{"formula": "melt-quenched amorphous Hf0.48Al0.47Y0.05O1.74", "xc": "ML-r²SCAN+rVV10", "remark": "a learned potential made the glass", "Young's modulus [GPa]": 152}
{"formula": "amorphous Al29Ga27Zn23Sn21 oxide", "xc": "ML-r²SCAN+rVV10", "remark": "a learned potential made the glass", "Young's modulus [GPa]": 122}
{"formula": "amorphous Si36Sn29In21Au14 oxide", "xc": "ML-r²SCAN+rVV10", "remark": "a learned potential made the glass", "Young's modulus [GPa]": 84}
{"formula": "melt-quenched amorphous HfAlZrLaOxNy (Hf:Al:Zr:La = 65:15:12:8, O:N = 40:60)", "xc": "ML-r²SCAN+rVV10", "remark": "a learned potential made the glass", "Young's modulus [GPa]": 153}